| compound | symmetry | theory | surface energy per unit area [J/m²] |
|---|---|---|---|
| (100) Ge1 Si1 Te3 surface | P1, No. 1 | ML-r2SCAN+rVV10 | 0.19 |
| (131) Al1 Sc31 Se32 Te16 surface | C2/m, No. 12 | ML-r2SCAN meta-GGA | 0.43 |